To the reader: each result here is what a machine-learned model estimates the named functional would give, not a calculation or measurement. Some random noise has been added.

The table lists the surrogate r2SCAN+rVV10 relaxed work of separation for V(110) bonded to NiSi2(110) (fluorite structure) with an amount of O equivalent to 0.46 ML in between (remark: this method has passed no lab check, and failed one on pairs that react) as 1.51 J/m2.
Estimated relaxed work of separation (impurity left on the energetically preferred surface) for a film of TiN(001) on Mo-ended A15-type Mo3Si(110) with Cl at an areal density of 4.0 nm^-2 at the interface (remark: not checked against measurements) (surrogate r2SCAN): 0.2 J/m².
Based on surrogate r2SCAN, the separation energy per unit area (after relaxation, impurity kept on the side that minimizes the energy) for the Nb(110)/La2O3(0001) (A-type sesquioxide structure) stack with an amount of N equivalent to 1/2 ML between the layers (remark: not checked against measurements) is estimated at about 1.46 J/m2.
Turning to a layer of Ba(110) on a substrate of LaB6(111) (calcium hexaboride structure) with C at a coverage of 2.25 ML sandwiched between them (remark: this method has passed no lab check, and failed one on pairs that react), the surrogate r2SCAN+rVV10 relaxed adhesion energy (work per area to split the interface, minimized over which surface keeps the impurity) amounts to 0.93 J/m².
The surrogate r2SCAN+rVV10 number for the relaxed film-substrate work of separation of RuAl(110) deposited over B at 0.38 monolayer coverage on HfO2(111) (baddeleyite structure) (remark: this method failed a lab check: a work of adhesion's change between two substrates) is 1.9 J/m2.
Question: For the Tl(0001)-on-ruthenium diboride-type OsB2(110) interface carrying C at 3.0 atoms per nm² (remark: this method has passed no lab check, and failed one on pairs that react), what is the relaxed separation work (lower of the values for leaving the impurity on the film or on the substrate) in surrogate r2SCAN+rVV10? Answer: about 1.83 J/m².
Entry for CoAl(110) on Mo-ended Mo3Si(001) (A15 structure) with 4.9e14 Ti atoms per square centimetre trapped beneath the film (remark: this method has passed no lab check, and failed one on pairs that react): surrogate r2SCAN+rVV10 work of separation = 3.24 J/m2.
With the surrogate r2SCAN functional, the interfacial work of separation for Pd-ended PdCoO2(0001) (delafossite structure) covered first with 2.1 H atoms per square nanometre and then with Ni(001) (remark: not checked against measurements) works out to 4.0 J/m².
System: Os(0001) bonded to CrB-type VB(111) with a sheet density of 1.1e15 Mn atoms per cm² in between (remark: not checked against measurements); functional: surrogate r2SCAN; relaxed work of separation (cost per unit area of detaching the film, with the impurity on the more favourable face): 5.1 J/m2.
The surrogate r2SCAN+rVV10 work of separation (relaxed separated slabs minus the joined interface, per unit area, with the impurity on its preferred side) for La(001) deposited over C impurities at 1.2e15 cm⁻² on β-YF3-type YF3(010) (remark: this method failed a lab check: a work of adhesion's change between two substrates) is about 0.77 J/m².
